Machine-learning estimates, not calculations

Crystal	Method	Interfacial work of separation [J m⁻²]
YGe (001) deposited on ThIr5 (10-10)	ML-r2SCAN+rVV10	3.9